Surrogate-model predictions

Within ML-G0W0 with spin-orbit coupling, Sn12PoSe23 (R3) is found to have a predicted Eg of 0.8 eV. pyrochlore La2Sn2O7(100) on pyrochlore-type La2Zr2O7(110) was studied in ML-r2SCAN+rVV10 with HSE06 band edges, where its valence-band edge of La2Sn2O7 above that of La2Zr2O7 equals 0.1 eV. the 1L HfSe2/Ta(110) interface was studied in ML-r2SCAN+rVV10 with HSE06 band edges (remark: this method failed a lab check), where its Schottky barrier to the conduction band equals 0.3 eV. CdGa2TeSe6 (C2/c) was studied in ML-HSE06, where its predicted Eg equals 1.5 eV.